Compound & Space group & Case & Functional & Swap energy ΔE_swap for two nearby atoms [eV] \\
\hline
LiCoMnO₄ & Imma & Li and Mn on each other's sites, charge: 0 & ML-r2SCAN+U & 2.2 \\
Ca2BN & P21/c & Ca and B on each other's sites, charge: 0 & ML-r2SCAN & 4.3 \\